a-Dy₀.₉Ti₀.₁O₁.₅₅/GaN insulator-semiconductor interface by ML-r2SCAN with hybrid band edges (remark: a learned potential made the glass; this method failed a lab check; 4f levels left out) -> electron barrier 1.44 eV
a-BPrO₃/4H-SiC insulator-semiconductor interface by ML-r2SCAN with hybrid band edges (remark: a learned potential made the glass; this method failed a lab check; 4f levels left out) -> electron barrier 1.23 eV
amorphous Hf0.5Mg0.5O0.91N0.39 on 4H-SiC by ML-r2SCAN with hybrid band edges (remark: a learned potential made the glass; this method failed a lab check) -> electron barrier 0.14 eV
amorphous Ga0.7Zr0.3O1.65 on 4H-SiC by ML-r2SCAN with hybrid band edges (remark: a learned potential made the glass; this method failed a lab check) -> electron barrier -0.29 eV
a-Nd₀.₆Sc₀.₄O₁.₅/GaN insulator-semiconductor interface by ML-r2SCAN with hybrid band edges (remark: a learned potential made the glass; this method failed a lab check; 4f levels left out) -> electron barrier 1.54 eV
a-Ti₀.₉Zr₀.₁O₂/4H-SiC insulator-semiconductor interface by ML-r2SCAN with hybrid band edges (remark: a learned potential made the glass; this method failed a lab check) -> electron barrier -0.40 eV
a-Nb₂Si₂O₉/1L-WS₂ insulator-semiconductor interface by ML-r2SCAN with hybrid band edges (remark: a learned potential made the glass; this method failed a lab check) -> electron barrier 0.41 eV
a-Ta₀.₇Er₀.₃O₂.₂/4H-SiC insulator-semiconductor interface by ML-r2SCAN with hybrid band edges (remark: a learned potential made the glass; this method failed a lab check; 4f levels left out) -> electron barrier 0.33 eV
a-Tb₀.₅Y₀.₅O₁.₂₉N₀.₁₄/4H-SiC insulator-semiconductor interface by ML-r2SCAN with hybrid band edges (remark: a learned potential made the glass; this method failed a lab check; 4f levels left out) -> electron barrier -0.08 eV
a-Ti₀.₈Mg₀.₂O₁.₈/GaSb insulator-semiconductor interface by ML-r2SCAN with hybrid band edges (remark: a learned potential made the glass; this method failed a lab check) -> electron barrier 0.96 eV
amorphous Ga0.7Mg0.3O1.16N0.13 on monolayer WS2 by ML-r2SCAN with hybrid band edges (remark: a learned potential made the glass; this method failed a lab check) -> electron barrier 0.66 eV
a-Dy₀.₇Hf₀.₃O₁.₆₅/1L-MoS₂ insulator-semiconductor interface by ML-r2SCAN with hybrid band edges (remark: a learned potential made the glass; this method failed a lab check; 4f levels left out) -> electron barrier 3.30 eV
a-Ti₀.₈Hf₀.₂O₁.₄₅N₀.₃₆/GaN insulator-semiconductor interface by ML-r2SCAN with hybrid band edges (remark: a learned potential made the glass; this method failed a lab check) -> electron barrier 0.32 eV
amorphous Ge0.8Lu0.2O1.9 on Si by ML-r2SCAN with hybrid band edges (remark: a learned potential made the glass; this method failed a lab check) -> electron barrier 0.56 eV
a-Be₀.₅Zr₀.₅O₀.₉₁N₀.₃₉/1L-MoS₂ insulator-semiconductor interface by ML-r2SCAN with hybrid band edges (remark: a learned potential made the glass; this method failed a lab check) -> electron barrier 1.98 eV
amorphous Zr0.7Hf0.3O2 on Ge by ML-r2SCAN with hybrid band edges (remark: a learned potential made the glass; this method failed a lab check) -> electron barrier 2.25 eV
amorphous Al0.7Nd0.3O1.29N0.14 on 4H-SiC by ML-r2SCAN with hybrid band edges (remark: a learned potential made the glass; this method failed a lab check; 4f levels left out) -> electron barrier 0.78 eV
a-Sc₀.₇Zn₀.₃O₁.₃₅/4H-SiC insulator-semiconductor interface by ML-r2SCAN with hybrid band edges (remark: a learned potential made the glass; this method failed a lab check) -> electron barrier 0.08 eV
a-Nd₀.₈Nb₀.₂O₁.₇/1L-WS₂ insulator-semiconductor interface by ML-r2SCAN with hybrid band edges (remark: a learned potential made the glass; this method failed a lab check; 4f levels left out) -> electron barrier 2.87 eV
a-Ti₀.₈La₀.₂O₁.₆₃N₀.₁₈/GaN insulator-semiconductor interface by ML-r2SCAN with hybrid band edges (remark: a learned potential made the glass; this method failed a lab check) -> electron barrier 0.64 eV
a-B₀.₈Hf₀.₂O₁.₃₇N₀.₁₅/InP insulator-semiconductor interface by ML-r2SCAN with hybrid band edges (remark: a learned potential made the glass; this method failed a lab check) -> electron barrier 4.03 eV
a-Hf₀.₅Si₀.₅O₁.₂₂P₀.₅₂/1L-WSe₂ insulator-semiconductor interface by ML-r2SCAN with hybrid band edges (remark: a learned potential made the glass; this method failed a lab check) -> electron barrier 1.05 eV
a-SnO₂/1L-WSe₂ insulator-semiconductor interface by ML-r2SCAN with hybrid band edges (remark: a learned potential made the glass; this method failed a lab check) -> electron barrier -1.85 eV
a-B₀.₆Ga₀.₄O₁.₅/GaP insulator-semiconductor interface by ML-r2SCAN with hybrid band edges (remark: a learned potential made the glass; this method failed a lab check) -> electron barrier 1.46 eV
a-Sm₀.₆Sc₀.₄O₁.₅/Si₃Ge insulator-semiconductor interface by ML-r2SCAN with hybrid band edges (remark: a learned potential made the glass; this method failed a lab check; 4f levels left out) -> electron barrier 1.92 eV
amorphous B0.6Al0.4O1.5 on Si by ML-r2SCAN with hybrid band edges (remark: a learned potential made the glass; this method failed a lab check) -> electron barrier 2.64 eV
a-B₂Ti₂O₇/InAs insulator-semiconductor interface by ML-r2SCAN with hybrid band edges (remark: a learned potential made the glass; this method failed a lab check) -> electron barrier 2.54 eV
a-SiO₁.₇₁N₀.₁₉/InGaAs₂ insulator-semiconductor interface by ML-r2SCAN with hybrid band edges (remark: a learned potential made the glass; this method failed a lab check) -> electron barrier 4.50 eV
a-Be₀.₅Zr₀.₅O₁.₀₉N₀.₂₇/GaN insulator-semiconductor interface by ML-r2SCAN with hybrid band edges (remark: a learned potential made the glass; this method failed a lab check) -> electron barrier 1.21 eV
a-Si₂Y₂O₇/1L-MoSe₂ insulator-semiconductor interface by ML-r2SCAN with hybrid band edges (remark: a learned potential made the glass; this method failed a lab check) -> electron barrier 2.53 eV
amorphous Er0.6Si0.4O1.24N0.31 on 4H-SiC by ML-r2SCAN with hybrid band edges (remark: a learned potential made the glass; this method failed a lab check; 4f levels left out) -> electron barrier 1.08 eV
a-Ca₀.₈Al₀.₂O₁.₁/Ga₂AsSb insulator-semiconductor interface by ML-r2SCAN with hybrid band edges (remark: a learned potential made the glass; this method failed a lab check) -> electron barrier 2.16 eV